ML estimates for possibly hypothetical materials (not calculations)

At the ML-r²SCAN level, tetragonal AgCr4In3Sr2 (P-4m2) shows an unscreened plasma frequency of 2.6 eV.

At the ML-r²SCAN level, Ni5Bi2Pd3Pt4 (P4/mmm) shows an unscreened plasma frequency of 3.5 eV.

According to ML-r²SCAN, monoclinic Cu3Pt4Rh18Sn2 (P2/m) has an unscreened plasma frequency of 3.9 eV.

According to ML-r²SCAN, tetragonal LaPt6Si5TiY3 (P4/mmm) has an unscreened plasma frequency of 3.2 eV.

At the ML-r²SCAN level, tetragonal Cu2FeLa6 (I4/mmm) shows an unscreened plasma frequency of 2.9 eV.

According to ML-r²SCAN, orthorhombic Rh3Zr (Imm2) has an unscreened plasma frequency of 5.0 eV.

At the ML-r²SCAN level, tetragonal Ba2Cu4Ge3Sb (P-4m2) shows an unscreened plasma frequency of 4.4 eV.

At the ML-r²SCAN level, monoclinic P6ScZr5 (C2/m) shows an unscreened plasma frequency of 5.2 eV.

According to ML-r²SCAN, cubic Ge3La3Ni (Pm-3n) has an unscreened plasma frequency of 2.1 eV.

According to ML-r²SCAN, Zr2VC3 (Immm) has an unscreened plasma frequency of 4.0 eV.

According to ML-r2SCAN+rVV10, orthorhombic GaHgSbTe (P222_1) has an unscreened plasma frequency of 0.8 eV.

According to ML-r²SCAN, monoclinic Ca3In2Rh4 (C2/m) has an unscreened plasma frequency of 3.1 eV.

At the ML-r²SCAN level, tetragonal Ag3Ca2NiSn4 (P4_2/mcm) shows an unscreened plasma frequency of 5.1 eV.

According to ML-r²SCAN, orthorhombic In3LiPt2 (Pmc2_1) has an unscreened plasma frequency of 5.1 eV.

At the ML-r²SCAN level, trigonal B3GaMgTi (P-3m1) shows an unscreened plasma frequency of 4.2 eV.

According to ML-r²SCAN, rhombohedral Cu5LiNiV2Zn15 (R-3m) has an unscreened plasma frequency of 2.9 eV.